crystal  symmetry  system  functional  remark  result
Ga₂Nb₆B  P6̄2m  -  ML-r2SCAN  -  unscreened plasma frequency 3.45 eV
ZnO/Al0.125Ga0.875N on Al0.1875Ga0.8125N(10−10)  -  -  ML-HSE06 + SOC  this method failed a lab check  conduction band offset Ec(second layer) − Ec(first layer) 0.49 eV
Hf23N24  R-3m  (02-21) surface  ML-RPBE  -  *OOH adsorption energy ΔE from RPBE 1.73 eV
InYO₃  C2/c  300 K  ML-r2SCAN  -  monoisotopic lattice thermal conductivity 7.7 W m-1 K-1